Task: estimate the ML-DFT-r2SCAN result for Sr3Al2Ge9Pt (I4mm).
Answer: plasma frequency 4.64 eV